Q: What does ML-r2SCAN give for lanthanum nickel germanide (LaNiGe₃) (No. 10)?
A: The interband contribution to ε_2 at 1.25 eV is 24.6.

Q: What does ML-r2SCAN give for the La-Sc-Pt-In compound La₂ScPt₄In₃ (No. 115)?
A: The interband contribution to ε_2 at 1.25 eV is 23.1.

Task: estimate the ML-r2SCAN result for the Sc-Bi compound Sc₃Bi (No. 194).
Answer: interband contribution to ε_2 at 1.25 eV 20.0

Task: estimate the ML-r²SCAN+rVV10 result for Rb2RhBr2Cl4 (P4/mmm).
Answer: interband contribution to ε_2 at 1.25 eV 0.346

Task: estimate the ML-r2SCAN result for Dy2Co3Sn26Rh4 (C2).
Answer: interband contribution to ε_2 at 1.25 eV 43.3

Q: What does ML-r2SCAN give for the La-In-Ga compound La₆In₂Ga (No. 189)?
A: The interband contribution to ε_2 at 1.25 eV is 33.8.

Task: estimate the ML-r2SCAN result for Li4Ni2H (Cmmm).
Answer: interband contribution to ε_2 at 1.25 eV 12.9

Task: estimate the ML-r2SCAN result for the Mg-Ca-Ni compound MgCa₁₂Ni₃ (No. 123).
Answer: interband contribution to ε_2 at 1.25 eV 19.8

Task: estimate the ML-r2SCAN result for the Pu-Sn-Ga compound PuSn₂Ga₅ (No. 71).
Answer: interband contribution to ε_2 at 1.25 eV 63

Q: What does ML-r2SCAN give for tantalum nitride (Ta₅N₆) (No. 193)?
A: The interband contribution to ε_2 at 1.25 eV is 12.7.

Task: estimate the ML-r2SCAN result for the Rh-Ag-Zn-Al compound RhAgZnAl (No. 47).
Answer: interband contribution to ε_2 at 1.25 eV 12.9

Q: What does ML-r2SCAN give for barium yttrium germanide (BaYGe₁₂) (No. 225)?
A: The interband contribution to ε_2 at 1.25 eV is 19.2.

Q: What does ML-r2SCAN give for the Ti-Rh-Cu-Ga compound TiRhCuGa (No. 216)?
A: The interband contribution to ε_2 at 1.25 eV is 21.6.

Task: estimate the ML-r2SCAN result for the Rh-Al compound RhAl₂ (No. 139).
Answer: interband contribution to ε_2 at 1.25 eV 8.6

Q: What does ML-r2SCAN give for the Ba-Mg-In-Pt compound Ba₂Mg₂InPt₃ (No. 8)?
A: The interband contribution to ε_2 at 1.25 eV is 23.4.

Q: What does ML-r2SCAN give for the Ti-W-Pd compound Ti₄WPd₃ (No. 123)?
A: The interband contribution to ε_2 at 1.25 eV is 32.8.

Task: estimate the ML-r2SCAN result for yttrium tin silicide (Y₂SnSi) (No. 11).
Answer: interband contribution to ε_2 at 1.25 eV 14.0

Q: What does ML-r2SCAN give for the Cd-Ni-Ag-Pd compound Cd₄Ni₂Ag₆Pd₃ (No. 12)?
A: The interband contribution to ε_2 at 1.25 eV is 19.2.

Task: estimate the ML-r²SCAN+rVV10 result for Sr₈La₂Pd₂RhN₂ (No. 123).
Answer: interband contribution to ε_2 at 1.25 eV 11.9

Q: What does ML-r2SCAN give for barium titanium palladium carbide (Ba₈Ti₇Pd₆C₁₆) (No. 12)?
A: The interband contribution to ε_2 at 1.25 eV is 13.5.

Task: estimate the ML-r2SCAN result for CaNi3PdP (Pm).
Answer: interband contribution to ε_2 at 1.25 eV 30.0

Q: What does ML-r²SCAN+rVV10 give for gallium tungsten telluride (GaWTe₄) (No. 187)?
A: The interband contribution to ε_2 at 1.25 eV is 8.1.

Q: What does ML-r2SCAN give for the Mg-Ti compound MgTi₂ (No. 63)?
A: The interband contribution to ε_2 at 1.25 eV is 36.4.

Task: estimate the ML-r2SCAN result for the Ta-Cr-Fe compound Ta₂CrFe₃ (No. 166).
Answer: interband contribution to ε_2 at 1.25 eV 41.6

Q: What does ML-r2SCAN give for the Mg-Ir-Pt-Au compound MgIrPtAu (No. 62)?
A: The interband contribution to ε_2 at 1.25 eV is 37.6.

Task: estimate the ML-r2SCAN result for the Pd-Au compound Pd₅Au₇ (No. 65).
Answer: interband contribution to ε_2 at 1.25 eV 23.9

Q: What does ML-r2SCAN give for platinum aluminum silicide (Pt₂Al₃Si) (No. 224)?
A: The interband contribution to ε_2 at 1.25 eV is 11.9.

Task: estimate the ML-r2SCAN result for the Cu-Al compound CuAl₆ (No. 187).
Answer: interband contribution to ε_2 at 1.25 eV 66

Task: estimate the ML-r2SCAN result for the Sc-Ag-Ir compound Sc₂AgIr (No. 123).
Answer: interband contribution to ε_2 at 1.25 eV 17.1

Q: What does ML-r2SCAN give for Mn₂AsAl (No. 194)?
A: The interband contribution to ε_2 at 1.25 eV is 23.2.

Q: What does ML-r2SCAN give for the Zn-In-Sn compound Zn₂In₄Sn (No. 12)?
A: The interband contribution to ε_2 at 1.25 eV is 58.7.

Task: estimate the ML-r2SCAN result for the Ca-Ga-Al compound CaGaAl₅ (No. 123).
Answer: interband contribution to ε_2 at 1.25 eV 37.0